{"formula": "Ag1 Al1 Cu1 Ga1 O4", "sg": "No. 82", "case": "V_Cu defect, growth conditions giving the lowest defect formation energy", "xc": "ML-r2SCAN+rVV10 with HSE06 band edges", "remark": "further charges may be stable", "formation energy in the 0 charge state with the Fermi level at the valence band maximum [eV]": 0.85}